Output of a DFT surrogate for known or invented materials (not first-principles results):

ML-r2SCAN run on crystalline PtRu in contact with ZrO2 (remark: a learned potential made the glass) finished: work of separation W_sep without relaxation = 1.6 J/m2
ML-r2SCAN run on Ru3Sr on amorphous ZrO2 (remark: a learned potential made the glass) finished: work of separation W_sep without relaxation = 2.4 J/m2
ML-r2SCAN run on Ru3Ir in contact with HfSiO4 (remark: a learned potential made the glass) finished: work of separation W_sep without relaxation = 1.1 J/m2
ML-r2SCAN run on BeLu in contact with HfO2 (remark: a learned potential made the glass) finished: work of separation W_sep without relaxation = 3.8 J/m2